Machine-learning estimates, not calculations

Calculations on S on N's site next to Sn on Al's site in wurtzite AlN [P63mc] with ML-HSE06 (remark: shallow levels aren't counted) yield an E_c − ε(+2/0) of 2.04 eV.
Calculations on a nearest-neighbor Be_{Si}–Ga_{C} pair in 3C-SiC with ML-estimated HSE06 yield a binding energy E_b (Be_{Si} (q = -1) + Ga_{C} (q = 0) -> (Be_{Si}–Ga_{C}) (q = -1), positive = bound) of 2.12 eV.
Calculations on a nearest-neighbor Sb_{Si}–C_{i} pair in beta-Si3N4 with surrogate HSE06 (remark: shallow levels aren't counted) yield an ε(0/-1) − E_v of 3.01 eV.
Calculations on Zn on Ga's site next to interstitial Fe in zinc-blende GaAs [F-43m] with ML-HSE06 (remark: shallow levels aren't counted) yield an ε(0/-1) − E_v of 1.14 eV.
Calculations on Ca on Ti's site next to S on O's site in rutile TiO2 [P42/mnm] with estimated HSE06 (remark: shallow levels aren't counted) yield an ε(0/-2) − E_v of 1.7 eV.
With surrogate HSE06, we obtain for a substitutional titanium dopant neighboring a substitutional vanadium dopant in diamond (C) a binding energy E_b (neutral pair from neutral constituents, positive = bound) of 0.48 eV.
Calculations on a nearest-neighbor Hf_{B}–v_{B} pair in h-BN with ML-predicted HSE06 (remark: shallow levels aren't counted) yield an ε(-1/-2) − E_v of 4.27 eV.
With surrogate HSE06, we obtain for Zn on Si's site next to interstitial N in diamond cubic Si [Fd-3m] a binding energy E_b (Zn_{Si} (q = 0) + N_{i} (q = +1) -> (Zn_{Si}–N_{i}) (q = +1), positive = bound) of 1.51 eV.
Calculations on a nearest-neighbor B_{Zr}–F_{O} pair in m-ZrO2 with surrogate HSE06 yield a binding energy E_b (neutral pair from neutral constituents, positive = bound) of 4.81 eV.
With ML-predicted HSE06, we obtain for Lu on Hf's site next to Mg on Hf's site in HfO2 [Pca21] a binding energy E_b (Lu_{Hf} (q = -1) + Mg_{Hf} (q = +1) -> (Lu_{Hf}–Mg_{Hf}) (q = 0), positive = bound) of 0.85 eV.
With ML-HSE06, we obtain for a nearest-neighbor Nb_{Ga}–O_{N} pair in Ga1 N1 a binding energy E_b (neutral pair from neutral constituents, positive = bound) of 0.29 eV.
Calculations on a nearest-neighbor In_{Ca}–Mn_{i} pair in Ca1 F2 [Fm-3m] with ML-HSE06 (remark: shallow levels aren't counted) yield an ε(-1/-2) − E_v of 8.88 eV.
With ML-estimated HSE06, we obtain for a nearest-neighbor Fe_{i}–H_{i} pair in rhombohedral LaAlO3 [R-3c] a binding energy E_b (Fe_{i} (q = +4) + H_{i} (q = +1) -> (Fe_{i}–H_{i}) (q = +5), positive = bound) of -0.28 eV.
Calculations on a nearest-neighbor Hf_{O}–Mn_{Si} pair in zircon-type HfSiO4 with ML-estimated HSE06 (remark: shallow levels aren't counted) yield an E_c − ε(+6/+5) of 6.53 eV.
Calculations on a nearest-neighbor In_{Ga}–Mg_{Ga} pair in Ga1 P1 with ML-HSE06 yield a binding energy E_b (neutral pair from neutral constituents, positive = bound) of 0 eV.
Calculations on a nearest-neighbor Mo_{Ga}–Li_{i} pair in monoclinic Ga2O3 with surrogate HSE06 (remark: shallow levels aren't counted) yield an ε(+4/+3) − E_v of 1.05 eV.
Calculations on a nearest-neighbor Ge_{Hf}–W_{Zr} pair in ordered Hf0.5Zr0.5O2 [Pc] (an ordered alloy) with surrogate HSE06 (remark: shallow levels aren't counted) yield an ε(-2/-3) − E_v of 5.03 eV.
With ML-HSE06, we obtain for a nearest-neighbor Ta_{Al}–K_{i} pair in θ-Al2O3 [C2/m] (remark: shallow levels aren't counted) an ε(0/-1) − E_v of 5.75 eV.
With ML-estimated HSE06, we obtain for a nearest-neighbor B_{Si}–C_{i} pair in zinc blende Si0.5Ge0.5 (an ordered alloy) (remark: shallow levels aren't counted) an ε(0/-1) − E_v of 0.67 eV.
Calculations on P_{i} migration in wurtzite BeO (q = +3) with ML-HSE06 yield a migration barrier of 2.4 eV.
Calculations on a nearest-neighbor Na_{Cu}–H_{i} pair in cuprite (Cu2O) with ML-estimated HSE06 yield a binding energy E_b (n-type limit, E_F = E_c, positive = bound) of 0.24 eV.
Calculations on a nearest-neighbor La_{B}–S_{As} pair in zinc blende BAs with ML-HSE06 yield a binding energy E_b (E_F = E_v + E_g/2, positive = bound) of 0.81 eV.
Calculations on a nearest-neighbor Ti_{Ga}–v_{Ga} pair in Ga1 In1 O4 Zn1 [P2/m] (an ordered alloy) with ML-HSE06 yield a binding energy E_b (E_F = E_v + E_g/2, positive = bound) of 1.1 eV.
With ML-estimated HSE06, we obtain for interstitial Li next to interstitial Mn in α-SnO [P4/nmm] a binding energy E_b (Li_{i} (q = +1) + Mn_{i} (q = +2) -> (Li_{i}–Mn_{i}) (q = +3), positive = bound) of -0.24 eV.